Estimates, from a fitted model

# ML-estimated thermal conductivity [W/mK]; ML-estimated volume per atom [Å³ per atom]; ML-estimated melting point T_m [K]; ML-estimated hardness H [GPa]
intermetallic CsBi7Pt3Rh | 5.8 26.6 1011 2.41
intermetallic AgMgBi | 13 24.0 869 1.36
Cs2BaSnS4 | 0.73 33.5 1284 1.28
gadolinium iron oxide (Gd5Fe3O12) [Ia-3d] | 4.1 13.29 2095 8.0
copper iron tin sulfide (CuFe0.84Sn1.16S4) | 1.5 19.29 1043 2.92
CsK2SmCdF8 | 1.0 18.23 1223 1.70
barium lanthanum tin oxide (Ba0.95La0.05SnO3) | 6.7 14.03 2088 9.5
InSiS3 | 1.6 22.2 1085 2.56
intermetallic AlZn | 140 15.89 747 1.62
barium chromium cobalt selenide (Ba3Cr4Co8Se20) | 1.0 20.6 1244 3.40
GaAs4O8 | 2.1 14.80 803 3.24
palladium phosphide (PdP3) | 10 16.98 1153 8.5
Cu3NbS3.28Se0.72 | 2.9 20.6 1385 3.52
Co2ZnSe4 | 3.1 18.43 1284 3.86
magnesium calcium oxide (Mg0.7Ca0.3O) | 11 10.72 2518 8.2
Mg3Al2Ge3O12 [Ia-3d] | 4.4 9.90 1906 13.6
scandium dysprosium titanium oxide (Sc0.3Dy1.7Ti2O7) | 1.8 11.68 2069 11.4
samarium magnesium germanide (Sm2Mg3Ge3) | 11 22.0 1647 4.52
CdSiB3P5 | 23 15.04 1658 15.9
GdAs0.4Sb0.6 | 2.6 28.1 2242 3.62
samarium barium zinc sulfide (Sm2BaZnS5) [I4/mcm] | 1.0 23.1 1655 3.46
samarium zirconium titanium oxide (Sm2Zr1.3Ti0.7O7) | 1.5 13.04 2292 11.2
cadmium beryllium telluride (Cd0.85Be0.15Te) | 1.7 31.6 1216 1.05
ordered CoTe0.5Se0.5 | 12 17.26 1202 3.29
lithium yttrium lutetium fluoride (LiY0.43Lu0.57F4) | 4.1 11.77 1140 2.64
In0.57Ga0.43As | 8 25.5 1200 4.73
CoZn2.2Cd0.8As3 | 1.6 19.25 1078 4.32
calcium chromium indium oxide (Ca4Cr3InO10) | 2.5 12.14 2060 7.7
LiSe [I4/mcm] | 1.6 19.82 888 1.17
GePS3 [C2/m] | 3.1 22.7 751 1.44
Tl2MgGeS4 | 0.68 24.6 991 1.29
chromium antimonide (CrSb3) | 5.4 23.6 1025 3.19